ML estimates for possibly hypothetical materials (not first-principles results).

formula	symmetry	method	remark	predicted minimum vertical gap between the valence and conduction bands [eV]
CaAgAsO4	Pnma	ML-HSE06	-	3.42
SBr4	Ama2	ML-r2SCAN+rVV10	-	1.99
C8H11ClCuNi2O3S	P-1	ML-r2SCAN+rVV10	-	1.42
Cs2SrHg2Te4	C2/m	ML-HSE06	-	1.45
C8H6ClNO	P21/c	ML-GW (G0W0@r2SCAN)	-	4.70
Sr2NiF6	P42/mnm	ML-HSE06	-	6.56
ZnCrO4	I-4	ML-r2SCAN	-	2.93
LaPu2F11	Ibam	ML-r2SCAN+U	-	2.21
RbCa3Sc7Si18O50	P1	ML-HSE06	-	6.57
Nd3Ge6N11	P4bm	ML-HSE06	4f levels left out	3.98
LiTb(TeO4)2	P-1	ML-r2SCAN	4f levels left out	2.77
GaSn6H2NO11	C2/c	ML-HSE06	-	2.90
Rb2TiI2Br4	I4/mmm	ML-HSE06	-	2.14
K2AgRhF6	Fm-3m	ML-HSE06	-	3.77
C18F16P2	P-1	ML-r2SCAN+rVV10	-	3.00
K2Ba3Zr2Nb2P2S18	P3m1	ML-r2SCAN+rVV10	-	1.64
Ba2VWO6	Fm-3m	ML-r2SCAN+U	-	0.98
CdBe3O4	P3m1	ML-GW (G0W0@r2SCAN)	-	4.70
Ag2VXeF11	Cm	ML-HSE06	-	1.75
Lu2Mo3O12	P21/c	ML-HSE06	-	5.02
NaSnSbBr6	P-1	ML-HSE06	-	2.75
Na2Mg3Cl8	C2/m	ML-HSE06	-	6.71
Ba3YScS6	R-3c	ML-HSE06	-	3.20
SnTa2O6	Cm	ML-r2SCAN	-	2.79
La4Zn3O9	Pnma	ML-r2SCAN	-	2.24
HgAl2SiP4	Pc	ML-r2SCAN	-	1.93
CsScGeS3	P21/m	ML-r2SCAN+rVV10	-	1.29
NiPdO3	P21/c	ML-HSE06	-	2.29
CaZnF4	P21/c	ML-r2SCAN	-	5.62
Rb2SiTe2S	C2/m	ML-r2SCAN+rVV10	-	2.12
Zn3V2O8	R3	ML-r2SCAN	-	3.14
FrCaCl3	P4/mbm	ML-GW (G0W0@r2SCAN)	-	8.12